Machine-learning estimates, not calculations

film of hexagonal Zr2InN(0001) on tetragonal Bi2O2Se(112) by ML-estimated r²SCAN+rVV10 (remark: this method failed a lab check: work of separation) -> work of separation W_sep 4.14 J m-2
film of rhombohedral Ni3S2(01-12) on hexagonal ZnO(11-20) by ML-estimated r²SCAN+rVV10 (remark: this method failed a lab check: work of separation) -> work of separation W_sep 1.47 J m-2
Pm-3n Nb3Sn(100) on Cmcm Ca3VN3(100) by ML-estimated r²SCAN+rVV10 (remark: this method failed a lab check: work of separation) -> work of separation W_sep 1.51 J m-2
P63/mmc MnTe(10-10) on P63/mmc LaSeF(10-10) by ML-estimated r²SCAN+rVV10 -> work of separation W_sep 0.58 J m-2
V(110)/C40-structured TaSi2(0001) by ML-estimated r²SCAN+rVV10 (remark: this method has passed no lab check, and failed one on pairs that react) -> work of separation W_sep 5.54 J m-2
film of hexagonal MoSe2(0001) on cubic ZnAl2O4(100) by ML-estimated r²SCAN+rVV10 -> work of separation W_sep 0.4 J m-2
film of hexagonal TaSi2(10-10) on monoclinic V2O5(001) by ML-estimated r²SCAN+rVV10 (remark: this method failed a lab check: work of separation) -> work of separation W_sep 2.65 J m-2
film of orthorhombic CuSbS2(001) on hexagonal Si3N4(10-10) by ML-estimated r²SCAN+rVV10 -> work of separation W_sep 1.41 J m-2